Machine-learning estimates, not calculations

surrogate HSE06 predicts that the Sc-on-Zr substitution in the first coordination shell of substitutional I on the O site in monoclinic ZrO2 in P21/c (remark: shallow levels aren't counted) has a position of the +3/+2 level above the VBM of 0.32 eV. ML-estimated HSE06 gives a nearest-neighbor pair of a Sc atom occupying a Hf site and P replacing a Hf atom in monoclinic HfO2 in P21/c (remark: shallow levels aren't counted) a ε(+1/0) referenced to the valence band edge of 0.59 eV. ML-predicted HSE06 predicts that the 1NN complex of interstitial K with the Mn-on-Al substitution in wurtzite AlN (remark: shallow levels aren't counted) has a thermodynamic charge transition level (+2/+1) from the valence band of 0.73 eV. surrogate HSE06 predicts that the Be_Al-N_O pair in corundum (Al2O3) (remark: shallow levels aren't counted) has a transition level above valence band (+4/+3) of 0.6 eV. surrogate HSE06 predicts that the F_C-Be_i pair in 3C-SiC in F-43m (remark: shallow levels aren't counted) has a E(+3/+1) − E_VBM of 1.26 eV. surrogate HSE06 predicts that a nearest-neighbor pair of a fluorine interstitial and yttrium at a gallium site in monoclinic Ga2O3 (remark: shallow levels aren't counted) has a ε(0/-1) above the valence band maximum of 1.25 eV. ML-estimated HSE06 gives a nearest-neighbor pair of calcium in place of one gallium atom and carbon at a nitrogen site in wurtzite GaN (remark: shallow levels aren't counted) a transition level above valence band (0/-1) of 0.84 eV. surrogate HSE06 gives the first-neighbour pair formed by Mg at a site normally held by Ga and the Ga_As substitutional defect in zinc-blende GaAs (remark: shallow levels aren't counted) a transition level above valence band (0/-1) of 0.54 eV. ML-estimated HSE06 gives the Mn-on-Zr substitution next to one Be atom in an interstitial position in Hf0.5Zr0.5O2 in hafnia's polar orthorhombic form, with Hf and Zr in alternate (001) planes (remark: shallow levels aren't counted) a location of ε(+1/0) above the valence band edge of 2.32 eV. surrogate HSE06 gives the Fe interstitial with a single La atom replacing Ga as its nearest neighbour in crystalline InGaZnO4, with Ga and Zn ordered in rows (remark: shallow levels aren't counted) a thermodynamic +1/0 level above the valence band of 2.84 eV. ML-predicted HSE06 gives Hf on C's site next to K on C's site in diamond (C) (remark: shallow levels aren't counted) a location of ε(-2/-3) above the valence band edge of 5.16 eV. estimated HSE06 predicts that a complex of substitutional P on the O sublattice and Zr on the Si site in low quartz (SiO2) (remark: shallow levels aren't counted) has a +2/+1 thermodynamic level (from VBM) of 1.72 eV. estimated HSE06 gives a complex of substitutional Y on the Ti site and the Si_Ti substitutional defect at nearest-neighbour separation in anatase TiO2 in I41/amd (remark: shallow levels aren't counted) a 0/-1 thermodynamic level (from VBM) of 1.11 eV. ML-predicted HSE06 predicts that a Ti_Mg substitution beside P replacing an O atom in rock-salt MgO (remark: shallow levels aren't counted) has a location of ε(+2/+1) above the valence band edge of 1.34 eV.